Approximate values from a learned model for real and hypothetical materials:

When the (001) surface of RaSi2P2 in P42mc is calculated with ML-r²SCAN, the ionisation energy is 3.45 eV.

We ran ML-r2SCAN+rVV10 on monoclinic La4Sn3Bi8Sb3 (311) in C2/m and found that its work function is 4.00 eV.

When Fm-3m LaP(100) on Pm-3m CsPbCl3(100), fit 3 is calculated with ML-r2SCAN+rVV10 with HSE06 band edges, the valence-band offset (LaP minus CsPbCl3) is 0.75 eV.

We ran ML-LDA on tetragonal Sr10Zn10Pt2Au7 (001) in I4/mmm and found that its work function is 2.69 eV.

When tetragonal La2ScMg5 in I4/mmm is calculated with ML-r²SCAN, the formation energy from the elements is -0.05 eV/atom.

We ran ML-r2SCAN+U on trigonal BaCu4Ni3O8 in P-3 (T/K = 300) and found that its lattice thermal conductivity without isotope scattering is 5.1 W m⁻¹ K⁻¹.

When BL Bi2Te2Se is calculated with ML-r2SCAN+rVV10 (remark: this method failed a lab check), the work of adhesion is 0.294 J/m^2.

When K on Ba's site in BaLaAuTeSe2 in Cmcm is calculated with ML-HSE06 (remark: further charges may be stable), the acceptor level (0/−1) above Ev is 0.01 eV.

When the SrF2 (110)/AlP (100) interface is calculated with ML-r2SCAN+rVV10 with HSE06 band edges, the valence-band offset (SrF2 minus AlP) is -5.57 eV.

When the ZrTe5 (021)/RuGe (110) interface is calculated with ML-r2SCAN+rVV10 (remark: this method failed a lab check), the interfacial work of separation is 1.21 J/m^2.

We ran ML-r2SCAN+rVV10 on non-crystalline (Ta2O5)0.626(TiO2)0.26(BaO)0.114 (remark: a learned potential made the glass) and found that its ΔE_form is -3.11 eV/atom.

We ran ML-r²SCAN on crystalline Ti3TaC4 in contact with a-HfO2 (remark: a learned potential made the glass) and found that its unrelaxed W_sep is 1.60 J/m^2.

We ran ML-r²SCAN on the (20-21) surface of HoNb2 in P6/mmm and found that its work function is 3.35 eV.

We ran ML-r²SCAN on hexagonal Ta2Ti (20-23) in P6_3/mmc and found that its surface energy γ is 2.49 J/m^2.

When non-crystalline Ge30As17Te53 (at.%) is calculated with ML-HSE06 (remark: a learned potential made the glass), the predicted E_gap (excl. tail states) is 1.29 eV.

When the β-Al0.75Ga1.25O3/β-Al1.25In0.25Ga0.5O3 heterojunction, (−201) orientation, at the in-plane lattice constant of β-AlGaO3 is calculated with an ML model of a dielectric-dependent hybrid+SOC (remark: this method failed a lab check), the valence-band offset (β-Al0.75Ga1.25O3 minus β-Al1.25In0.25Ga0.5O3) is -0.08 eV.

We ran ML-r²SCAN on tetragonal VAu4 (121) in I4/m and found that its surface energy γ is 1.11 J/m^2.

We ran ML-r²SCAN on cubic Co7Al in Fm-3m and found that its plasma frequency ωp is 5.64 eV.

We ran ML-r²SCAN on monoclinic CaYSnInP4 (011) in Pc and found that its ionisation energy is 4.66 eV.

When the In0.125Al0.1875Ga0.6875As0.5Sb0.5/GaSb heterojunction, (001) orientation, at the in-plane lattice constant of AlSb is calculated with ML-HSE06+SOC (remark: this method failed a lab check), the valence-band offset (In0.125Al0.1875Ga0.6875As0.5Sb0.5 minus GaSb) is -0.18 eV.

We ran ML-RPBE on trigonal BiSnTaO6 (20-21) in P-31c and found that its ΔE_H (RPBE) is -0.03 eV.

When rhombohedral La3TiAl8 in R3m is calculated with ML-r²SCAN, the modulus of elasticity in shear is 53 GPa.

We ran ML-r²SCAN on the Sc5Si3–Si (111) interface, with O segregated at the interface and found that its interfacial energy γ is -1.10 J/m^2.

We ran ML-r²SCAN on trigonal MgAgGe2Al2 in P-3m1 and found that its modulus of elasticity in shear is 21.1 GPa.

We ran ML-r2SCAN+rVV10 on triclinic C14H11F6N2OP in P-1 and found that its electron effective mass m* is 6.6 mₑ.

When hexagonal ScGaO3 in P6_3cm is calculated with ML-r²SCAN, the bulk modulus is 197 GPa.

We ran ML-r2SCAN+rVV10 on the NbC (100)/RuO2 (110) interface (remark: this method failed a lab check) and found that its interfacial work of separation is 2.17 J/m^2.

We ran ML-r²SCAN on the (112) surface of SmCuSr in Immm and found that its work function is 2.84 eV.

When the WSi2–In2AsP (001) interface is calculated with ML-r²SCAN, the interfacial energy γ is 1.86 J/m^2.

When non-crystalline Ge39Sb32Te29 (at.%) is calculated with ML-r2SCAN+rVV10 (remark: a learned potential made the glass), the modulus of elasticity in tension is 35.1 GPa.

We ran ML-HSE06 on Sr7HgZn56O64 in Cm and found that its predicted VBM–CBM gap is 2.41 eV.

We ran ML-r²SCAN on YSn3 on H-terminated diamond(111) and found that its interfacial energy γ is -0.56 J/m^2.